Estimated by a model fitted to DFT

Crystal & Theory & Remark & Ideal work of separation [J/m2] \\
\hline
Rb2TeCl6(110) on a RbAu(110) substrate & ML-predicted r2SCAN+rVV10 & - & 0.3 \\
Zn(0001) bonded to Mg-terminated MgB2(0001) (aluminium diboride type) & ML-predicted r2SCAN+rVV10 & this method has passed no lab check, and failed one on pairs that react & 1.8 \\
HfC(100) on a MgPd(110) substrate & ML-predicted r2SCAN+rVV10 & - & 1.8 \\
HgCdO2(010) on a CsCuO(110) substrate & ML-predicted r2SCAN+rVV10 & - & 0.5 \\
Pmmn CuTe(001) on I4/mcm Ba3SiO5(112) & ML-predicted r2SCAN+rVV10 & this method failed a lab check: work of separation & 0.3 \\
ZrGe2(010) on a Ti3InN(100) substrate & ML-predicted r2SCAN+rVV10 & - & 3.3 \\
RuAl(110) bonded to Mo-terminated SrMoO3(001) (cubic perovskite type) & ML-predicted r2SCAN+rVV10 & this method has passed no lab check, and failed one on pairs that react & 2.6 \\
ZnF2(100) on a CoSb3(110) substrate & ML-predicted r2SCAN+rVV10 & - & 0.6 \\
Ti4O5(001) on a Rh(100) substrate & ML-predicted r2SCAN+rVV10 & - & 3.8 \\
Ni3C(11-23) on a MgBr2(0001) substrate & ML-predicted r2SCAN+rVV10 & this method failed a lab check: work of separation & 0.4 \\
PtCoO2(01-12) on a CoCr2O4(110) substrate & ML-predicted r2SCAN+rVV10 & this method failed a lab check: work of separation & 1.6 \\
Fm-3m CoSi2(110) on P63/mmc C(0001) & ML-predicted r2SCAN+rVV10 & - & 0.4 \\